# Values estimated by a neural network

[ML-HSE06] rhombohedral Al6CrO12 (R-3, no. 148): predicted band gap = 1.73 eV